# ML estimates for known or invented materials (not calculations)

According to ML-r2SCAN meta-GGA, Pt9PdMn2 in P4/mmm has a lowest bulk plasmon energy of 23 eV.